Output of a DFT surrogate (not calculations)

- BaSF (C2/m, monoclinic): ML-r²SCAN+rVV10 and r²SCAN e⁻ polaron eff. mass 4.4 m₀